# Values estimated by a neural network for known or invented materials (not simulated directly)

With ML-r2SCAN + SOC, we obtain for KCa₃Y₆Zr₃RuO₂₁ (space group P1̄) a valence-band spin-splitting energy of 0.00 meV.
With ML-r2SCAN + SOC, we obtain for SbSeF (space group P3m1) a valence-band spin-splitting energy of 83.57 meV.
With ML-r2SCAN + SOC, we obtain for Cd3B2Se6 (space group P-1) a valence-band spin-splitting energy of 0.00 meV.
Calculations on CsRb2Sc2TeH7 (space group P21/m) with ML-r2SCAN + SOC yield a valence-band spin-splitting energy of 0.00 meV.
Calculations on lanthanum dioxymonocyanamide (space group P3₁21) with ML-r2SCAN + SOC yield a valence-band spin-splitting energy of 3.33 meV.
Calculations on FrRbIn₂S₄ (space group P23) with ML-r2SCAN + SOC yield a valence-band spin-splitting energy of 0.50 meV.
Calculations on K₂CaBe₂F₈ (space group R32) with ML-r2SCAN + SOC yield a valence-band spin-splitting energy of 0.74 meV.
With ML-r2SCAN + SOC, we obtain for KMg₂BrF₈ (space group C2/c) a valence-band spin-splitting energy of 0.00 meV.
With ML-r2SCAN + SOC, we obtain for CsMg₃BeAs₃ (space group Pmm2) a valence-band spin-splitting energy of 3.67 meV.
With ML-r2SCAN + SOC, we obtain for CsPbAsSe₃ (space group P2₁3) a valence-band spin-splitting energy of 37.48 meV.
Calculations on Sc₄Te₃S₃ (space group R3m) with ML-r2SCAN + SOC yield a valence-band spin-splitting energy of 0.05 meV.
With ML-r2SCAN + SOC, we obtain for TiGeCl₆ (space group R3) a valence-band spin-splitting energy of 7.17 meV.
Calculations on Sr₃TeS₂ (space group Immm) with ML-r2SCAN + SOC yield a valence-band spin-splitting energy of 0.00 meV.
Calculations on Mg₂(HCl)₂(PCl₆)(HCl₂)₂Cl (space group P4₃22) with ML-r2SCAN + SOC yield a valence-band spin-splitting energy of 0.01 meV.
With ML-r2SCAN + SOC, we obtain for Cs₂NiB₂ (space group Cmcm) a valence-band spin-splitting energy of 0.01 meV.
Calculations on C10H8Br2ZnN2 (space group Pban) with ML-r2SCAN + SOC yield a valence-band spin-splitting energy of 0.00 meV.
Calculations on Ca₅HfO₄(PO₄)₂ (space group P2₁2₁2₁) with ML-r2SCAN + SOC yield a valence-band spin-splitting energy of 0.24 meV.
Calculations on MgZnSSe (space group R3m) with ML-r2SCAN + SOC yield a valence-band spin-splitting energy of 0.01 meV.
With ML-r2SCAN + SOC, we obtain for C₆H₁₄F₄PbN₂O₂ (space group C2/c) a valence-band spin-splitting energy of 0.00 meV.
With ML-r2SCAN + SOC, we obtain for K6BaTe3AsS12 (space group P-1) a valence-band spin-splitting energy of 0.00 meV.
With ML-r2SCAN + SOC, we obtain for Li₂CdSe₂ (space group I4/mmm) a valence-band spin-splitting energy of 0.00 meV.
Calculations on RbNaAg₂Cl₄ (space group I222) with ML-r2SCAN + SOC yield a valence-band spin-splitting energy of 0.00 meV.
Calculations on Cs₂Zn₂SeS (space group Amm2) with ML-r2SCAN + SOC yield a valence-band spin-splitting energy of 0.15 meV.
Calculations on Sr₂ZnSbAs (space group P2₁/m) with ML-r2SCAN + SOC yield a valence-band spin-splitting energy of 0.00 meV.
With ML-r2SCAN + SOC, we obtain for K₂CsBN₂ (space group R3) a valence-band spin-splitting energy of 0.09 meV.
Calculations on RbCuO (space group I4/mmm) with ML-r2SCAN + SOC yield a valence-band spin-splitting energy of 0.00 meV.
Calculations on sodium triborate (space group Pna2₁) with ML-r2SCAN + SOC yield a valence-band spin-splitting energy of 0.03 meV.
Calculations on P₁₅H₉S₂N (space group P1̄) with ML-r2SCAN + SOC yield a valence-band spin-splitting energy of 0.00 meV.
Calculations on Li2PbF6 (space group P-31m) with ML-r2SCAN + SOC yield a valence-band spin-splitting energy of 0.00 meV.
Calculations on Cs₅Si₃HgTeP₃S₁₂ (space group Pnma) with ML-r2SCAN + SOC yield a valence-band spin-splitting energy of 0.00 meV.
Calculations on Li6Mn2ON2S (space group P4bm) with ML-r2SCAN + SOC yield a valence-band spin-splitting energy of 0.05 meV.
With ML-r2SCAN + SOC, we obtain for K₄Li₄SiGeTe₈ (space group P1) a valence-band spin-splitting energy of 14.83 meV.